| Formula | Functional | Remark | Total dielectric constant (electronic + ionic) |
|---|---|---|---|
| amorphous Na2O–Ta2O5 (53 mol% Na2O, 47 mol% Ta2O5) | ML-r²SCAN | a learned potential made the glass | 12.8 |
| amorphous ZrO2–WO3–Y2O3–MgO (49.7 mol% ZrO2, 39.2 mol% WO3, 5.8 mol% Y2O3, 5.3 mol% MgO) | ML-r²SCAN | a learned potential made the glass | 16.2 |
| amorphous Ta2O5–La2O3 (87 mol% Ta2O5, 13 mol% La2O3) | ML-r²SCAN | a learned potential made the glass | 19.4 |
| amorphous Ga2O3–CaO–SnO2 (30.7 mol% Ga2O3, 49.7 mol% CaO, 19.6 mol% SnO2) | ML-r²SCAN | a learned potential made the glass | 12.5 |
| amorphous Pb0.59La0.41O0.71N0.33 | ML-r²SCAN | a learned potential made the glass | 22.1 |
| amorphous TiO2–Y2O3–Al2O3 (56.1 mol% TiO2, 24.5 mol% Y2O3, 19.4 mol% Al2O3) | ML-r²SCAN | a learned potential made the glass | 18.9 |
| amorphous ZnO–MgO–In2O3 (43 mol% ZnO, 40.7 mol% MgO, 16.3 mol% In2O3) | ML-r²SCAN | a learned potential made the glass | 12.6 |
| amorphous Na2O–SiO2 (46 mol% Na2O, 54 mol% SiO2) | ML-r²SCAN | a learned potential made the glass | 6.55 |
| amorphous Si0.55Mg0.45O0.41N0.76 | ML-r²SCAN | a learned potential made the glass | 9.6 |
| amorphous Sn0.71Zr0.29O0.71N0.86 | ML-r²SCAN | a learned potential made the glass | 23.9 |
| amorphous Si52Ca48 oxide | ML-r²SCAN | a learned potential made the glass | 8.5 |
| amorphous Fe33W30Zn27In10 oxide | ML-r²SCAN | a learned potential made the glass | 13.1 |
| amorphous GeO2–ZnO–Al2O3–HfO2 (79.4 mol% GeO2, 13.4 mol% ZnO, 3.1 mol% Al2O3, 4.1 mol% HfO2) | ML-r²SCAN | a learned potential made the glass | 7.6 |
| amorphous Ta24Se63S13 (at.%) | ML-r²SCAN | a learned potential made the glass | 14.5 |
| amorphous Ge46Te32Sb22 | ML-r²SCAN | a learned potential made the glass | 34.0 |
| amorphous SiO2–Na2O–TiO2–BaO (77.5 mol% SiO2, 12.4 mol% Na2O, 4.5 mol% TiO2, 5.6 mol% BaO) | ML-r²SCAN | a learned potential made the glass | 5.73 |